{"compound": "Mg-Ti-Co-Sn compound MgTi5Co3Sn5", "space_group": "P4/mmm, tetragonal", "method": "ML-r2SCAN meta-GGA", "lowest plasma frequency [eV]": 1.27}
{"compound": "Nb-V-Rh compound NbV5Rh2", "space_group": "P-4m2, tetragonal", "method": "ML-r2SCAN meta-GGA", "lowest plasma frequency [eV]": 3.65}
{"compound": "Zr-Pb-Sn compound Zr5Pb3Sn", "space_group": "P3, trigonal", "method": "ML-r2SCAN meta-GGA", "lowest plasma frequency [eV]": 1.99}
{"compound": "Ba2CdIn2", "space_group": "P4/mbm", "method": "ML-r2SCAN meta-GGA", "lowest plasma frequency [eV]": 2.62}